At the ML-DFT (r2SCAN) level, the (310) surface of PbMoO3 (space group Pm-3m) shows a surface energy per unit area of 0.87 J/m^2.